Machine-learning estimates, not calculations

estimated r2SCAN+rVV10 gives the CsGeI3(11-20) [R3m]/PbSe(110) [Fm-3m] interface a work of separation of 0.29 J/m². estimated r2SCAN+rVV10 gives Fd-3m SrPd2(100) on P63/mmc Mg(0001) a work of separation of 2.19 J/m². estimated r2SCAN+rVV10 gives the Ni3Se2(01-12) [R32]/PtGe2(110) [Pnnm] interface a work of separation of 1.36 J/m². estimated r2SCAN+rVV10 predicts that the PdSi(111) [Pnma]/Ir4Si5(100) [P2_1/m] interface has a work of separation of 2.68 J/m². estimated r2SCAN+rVV10 gives the Y2C(0001) [R-3m]/AlTi4N3(0001) [P6_3/mmc] interface a work of separation of 3.01 J/m². estimated r2SCAN+rVV10 predicts that the RhSi(100) [P2_13]/TiRu(100) [Pm-3m] interface has a work of separation of 4.27 J/m². estimated r2SCAN+rVV10 gives the TiIr3(110) [Pm-3m]/TbMg(100) [Pm-3m] interface a work of separation of 4.44 J/m². estimated r2SCAN+rVV10 predicts that I4/mcm Pt3Ge(211) on P63/m Nb3S4(10-10) has a work of separation of 2.24 J/m². estimated r2SCAN+rVV10 gives the NaF(100) [Fm-3m]/TlInSe2(110) [I4/mcm] interface a work of separation of 0.27 J/m². estimated r2SCAN+rVV10 predicts that P-3m1 Ni2In3(0001) on R-3m KDyS2(10-11) (remark: this method failed a lab check: work of separation) has a work of separation of 0.74 J/m². estimated r2SCAN+rVV10 predicts that Pnma Cr3C(011) on Fm-3m GeTe(100) (remark: this method failed a lab check: work of separation) has a work of separation of 3.03 J/m². estimated r2SCAN+rVV10 predicts that the NiAl(110) [Pm-3m]/Ru(10-11) [P6_3/mmc] interface has a work of separation of 4.26 J/m². estimated r2SCAN+rVV10 predicts that the Mo3Ge(111) [Pm-3n]/ZrTe2(0001) [P-3m1] interface has a work of separation of 1.82 J/m². estimated r2SCAN+rVV10 predicts that I4/mcm Ta2B(101) on Pnma Ca2Si(100) (remark: this method failed a lab check: work of separation) has a work of separation of 2 J/m². estimated r2SCAN+rVV10 gives the SrPd2(100) [Fd-3m]/NiSb(10-11) [P6_3/mmc] interface a work of separation of 2.31 J/m². estimated r2SCAN+rVV10 predicts that Cu(001) on top of LiGaO2(010) (β-NaFeO2 structure) (remark: this method failed a lab check: a work of adhesion's change between two substrates) has a work of separation of 1.34 J/m². estimated r2SCAN+rVV10 predicts that the GaS(0001) [P6_3/mmc]/CaCrO4(110) [I4_1/amd] interface has a work of separation of 0.25 J/m². estimated r2SCAN+rVV10 gives the MoP(10-11) [P-6m2]/Ga2Te5(121) [I4/m] interface (remark: this method failed a lab check: work of separation) a work of separation of 1.72 J/m². estimated r2SCAN+rVV10 gives the ZrSiSe(001) [P4/nmm]/Ba2ZrS4(001) [I4/mmm] interface (remark: this method failed a lab check: work of separation) a work of separation of 0.41 J/m². estimated r2SCAN+rVV10 gives the LaCuOSe(102) [P4/nmm]/PrOCl(001) [P4/nmm] interface a work of separation of 0.62 J/m². estimated r2SCAN+rVV10 gives P63/mmc Cd(10-10) on R-3m Ba3Nb2O8(01-12) (remark: this method failed a lab check: work of separation) a work of separation of 0.49 J/m². estimated r2SCAN+rVV10 predicts that the TaB(010) [Cmcm]/Nb3Te4(10-10) [P6_3/m] interface has a work of separation of 2.62 J/m². estimated r2SCAN+rVV10 predicts that the ScPd3(100) [Pm-3m]/Ti2AlC(0001) [P6_3/mmc] interface has a work of separation of 4.52 J/m². estimated r2SCAN+rVV10 gives the MoO2(100) [P4_2/mnm]/Lu2Si2O7(110) [C2/m] interface (remark: this method failed a lab check: work of separation) a work of separation of 0.95 J/m².